Machine-learning estimates, not calculations

surrogate r²SCAN+rVV10 gives Fm-3m SnF3(100) on P3121 Te(10-10) a work of separation per unit area of 0.21 J m-2.
surrogate r²SCAN+rVV10 gives the α-silicon nitride-structured Si3N4(0001)–Ta(110) interface (remark: this method failed its lab check) an interface separation energy of 3.18 J m-2.
surrogate r²SCAN+rVV10 gives an Ir(110)/Sc2O2S(0001) stack (remark: this method failed a lab check: work of separation) a work of separation per unit area of 1.5 J m-2.
surrogate r²SCAN+rVV10 gives Im-3m K(100) on I4/mmm Ca2ZnN2(001) (remark: this method failed a lab check: work of separation) a work of separation per unit area of 0.39 J m-2.
surrogate r²SCAN+rVV10 predicts that an ErMg(100)/Ba3V2O8(01-12) stack (remark: this method failed a lab check: work of separation) has a work of separation per unit area of 1.33 J m-2.
surrogate r²SCAN+rVV10 gives P4/mmm MnPt(001) on R-3m SmSI(0001) (remark: this method failed a lab check: work of separation) a work of separation per unit area of 0.53 J m-2.
surrogate r²SCAN+rVV10 gives P-6m2 ZrTe(10-11) on I-42d AgInS2(101) (remark: this method failed a lab check: work of separation) a work of separation per unit area of 2.03 J m-2.
surrogate r²SCAN+rVV10 predicts that a PdHg(101)/La2BiO2(103) stack has a work of separation per unit area of 1.15 J m-2.
surrogate r²SCAN+rVV10 predicts that a ScPt3(110)/NbAs2(20-1) stack has a work of separation per unit area of 3.14 J m-2.
surrogate r²SCAN+rVV10 predicts that a CoPt(001)/AuI(001) stack (remark: this method failed a lab check: work of separation) has a work of separation per unit area of 0.9 J m-2.
surrogate r²SCAN+rVV10 predicts that a KLaTe2(0001)/Ag2BaSnS4(010) stack has a work of separation per unit area of 0.31 J m-2.
surrogate r²SCAN+rVV10 predicts that a Rb2TeCl6(111)/NiCl2(0001) stack has a work of separation per unit area of 0.23 J m-2.